Calculated results with some random noise added

compound & space group & system & method & remark & result \\
\hline
Y3Al5O12 & Ia-3d & Cl migration by the interstitial mechanism, garnet, charge +1 & approximate r2SCAN & - & energy barrier for diffusion (excluding formation) (in all three dimensions) 1.3 eV \\
ZrSiO4 & I41/amd & La on Zr's site next to N on O's site & approximate HSE06 & - & CBM-referenced depth of ε(+1/0) 4.83 eV \\
monoclinic ZrO2 & P21/c & Sc-on-Zr substitution and Cl on the O sublattice on neighbouring sites & approximate HSE06 & - & ε(+2/0) above the valence band maximum 0.76 eV \\
hcp Ru & - & Mo_Ru with a neighbouring V_Ru & approximate r2SCAN & - & kinetic barrier to long-range diffusion (in all three dimensions) 1.83 eV \\
4H-SiC & - & As_Si substitution next to magnesium replacing a silicon atom & approximate HSE06 & - & transition level above valence band (+1/0) 0.74 eV \\
diamond cubic Si & Fd-3m & nearest-neighbour pair of substitutional Sn on the Si site and interstitial N & approximate HSE06 & - & binding energy (positive if they attract) (Sn_Si(0) + N_i(0) → Sn_Si–N_i(0)) 0.33 eV \\
germanium & - & Bi occupying one Ge site next to Ga substituting for Ge & approximate HSE06 & - & fixed-charge binding energy for Bi_Ge(+1) + Ga_Ge(-1) → Bi_Ge–Ga_Ge(0) 0.44 eV \\
GaP & F-43m & Sb atom at an interstitial site with charge +1, zinc-blende & approximate r2SCAN & - & migration barrier (in all three dimensions) 1.28 eV \\
alpha-quartz GeO2 & P3121 & nearest-neighbour pair of N occupying one O site and N at a site normally held by O & approximate HSE06 & - & transition level above valence band (+1/0) 3.45 eV \\
monoclinic HfO2 & - & nearest-neighbor pair of a W atom occupying a Hf site and a Si atom occupying a Hf site & approximate HSE06 & - & transition level above valence band (+1/0) 4.03 eV \\
rutile SnO2 & P42/mnm & nearest-neighbour pair of a vacancy left by a missing Sn atom and F at a site normally held by O & approximate HSE06 & the host may rearrange around F_O–v_Sn(0); F_O–v_Sn can rearrange into a lower defect; the host may rearrange around v_Sn(-1); v_Sn can rearrange into a lower defect & complex binding energy for total charge 0 1.96 eV \\
ZnSe & F-43m & Ti migration by the interstitial mechanism, zinc-blende, charge +1, unpaired electrons: 3 & approximate HSE06 & The search reached its limit of time before it had tried every likely hop, so a lower path is likelier than usual; If the spin changes on the way, to 1 unpaired electrons, the barrier in r2SCAN could be as low as 1.28 eV & migration barrier (in all three dimensions) 1.5 eV \\
quartz (SiO2) & P3221 & complex of an extra Na atom between lattice sites and one Al atom in place of a host Si atom at nearest-neighbour separation & approximate HSE06 & - & (+1/0) level measured from the valence band maximum 0.34 eV \\
bixbyite In2O3 & - & single Zr atom replacing In immediately neighbouring Zn at a site normally held by In & approximate HSE06 & - & pair binding energy at total charge 0 0.57 eV \\
fcc Ni & - & Mo_Ni-V_Ni pair & approximate r2SCAN & - & hopping barrier for long-range diffusion (in all three dimensions) 1 eV \\
tetragonal SrTiO3 & - & first-neighbour pair formed by one Al atom in place of a host Ti atom and the O vacancy & approximate HSE06 & sensitive to the host's soft mode; the perfect host can distort, which the reference lacks & (+2/+1) level measured from the valence band maximum 0.08 eV \\
monoclinic Ga2O3 & - & C at a site normally held by O as a nearest neighbour of a single Ge atom replacing Ga & approximate HSE06 & - & location of ε(0/-1) above the valence band edge 3.86 eV \\
2H-MoS2 & P63/mmc & F_S-Re_Mo pair & approximate HSE06 & the donor level of Re_Mo is probably too deep & neutral binding energy 0.47 eV \\
BAs & F-43m & titanium migration by the interstitial mechanism, zinc-blende, charge 0, unpaired electrons: 2 & approximate r2SCAN & - & migration barrier (in all three dimensions) 2.63 eV \\
wurtzite AlN & - & Ti atom at an interstitial site carrying total charge +2, unpaired electrons: 2 & approximate r2SCAN & r2SCAN's barrier changed by +0.32 eV from the smaller supercell to the larger, so it may not be converged in the cell's size; The lowest form's or the saddle's largest moves, in the smaller cell and then in HSE06, add up to over 0.8 Å, so HSE06's value is less sure & diffusion barrier (within the (0 0 1) plane) 2.21 eV \\
litharge-type SnO & - & K on Sn's site next to K on Sn's site & approximate HSE06 & - & neutral-state association energy 0.04 eV \\
CaF2 & Fm-3m & interstitial Al atoms [+1], fluorite-type & approximate HSE06 & - & migration enthalpy (in all three dimensions) 0.84 eV \\
zinc-blende InP & F-43m & C_P substitutional defect with the Zn_In substitutional defect as its nearest neighbour & approximate HSE06 & - & complex binding energy, C_P(-1) + Zn_In(-1) + h⁺ → C_P–Zn_In(-1) -0.26 eV \\
WSe2 & P63/mmc & Cu interstitial, q = +1, bulk 2H & approximate HSE06 & - & long-range migration barrier (within the (0 0 1) plane) 0.38 eV \\
cubic CdTe & - & Ga_Cd-V_Te pair & approximate HSE06 & - & +1/-1 level relative to the VBM 1.81 eV \\
zinc-blende ZnS & - & Cl_S bound to a nearest-neighbour S vacancy in charge state +1 & approximate r2SCAN & - & kinetic barrier to long-range diffusion (in all three dimensions) 2.7 eV \\
rutile TiO2 & - & complex of Mg replacing a Ti atom and a Mg atom occupying a Ti site & approximate HSE06 & sensitive to the host's soft mode; the host may rearrange around Mg_Ti–Mg_Ti(0) & binding energy evaluated at the host's own trapped hole's level 0.96 eV \\
Cu2O & Pn-3m & substitutional nitrogen on the oxygen sublattice & approximate HSE06 & - & transition level above valence band (+1/0) 0.05 eV \\
hexagonal La2O3 & P-3m1 & nearest-neighbour configuration of the F_O substitutional defect and one Si atom in place of a host La atom & approximate HSE06 & a level of F_O(0) may be missing & binding energy in the neutral charge state 0.61 eV \\
zinc-blende GaAs & F-43m & Be_Ga-Si_As pair & approximate HSE06 & - & energy of the 0/-1 transition below the conduction band bottom 0.99 eV \\
wurtzite GaN & - & Ga_i defect and substitutional Sc on the Ga site on neighbouring sites & approximate HSE06 & Sc_Ga–Ga_i(+1) has rearranged away from the named sites; the host may rearrange around Sc_Ga–Ga_i(-1) & thermodynamic +1/-1 level above the valence band 2.91 eV \\
HfZrO4 & Pc & first-neighbour pair formed by a vacancy on the O sublattice and the V_Hf defect, an ordered alloy & approximate HSE06 & v_Hf–v_O(-6) may not be converged; v_Hf can rearrange into a lower defect & pair binding energy (v_Hf(-4) + v_O(-2) → v_Hf–v_O(-6)) -0.57 eV \\